These calculated values have been blurred a little, so none is exact

formula & symmetry & case & theory & result \\
\hline
TaN & - & W_Ta–V_Ta complex, WC-type & approximate r2SCAN & kinetic barrier to long-range diffusion (along [0 0 1]) 4.13 eV \\
InGaZnO4 & P2/m & Al_Ga-Al_Zn complex, an ordered alloy & approximate HSE06 & energy released by the reaction Al_Ga(0) + Al_Zn(+1) → Al_Ga–Al_Zn(+1) -0.08 eV \\